A fitted model's guesses for real and hypothetical materials

[an ML model of the study of adsorption in HSE06 (starting from r²SCAN's structures)] Ni2TiAl [Fm-3m], (111) surface: adsorption energy E_ads of COOH calculated with the HSE06 hybrid functional = -2.13 eV
[an ML model of the study of adsorption in HSE06+D4 (starting from r²SCAN's structures)] Au3CuHf4 [Pmm2], (001) surface plane: adsorption energy E_ads of OH calculated using HSE06 with the D4 dispersion correction = -1.91 eV